* PbS2 [P42/m]: ML-r²SCAN tensile modulus 18 GPa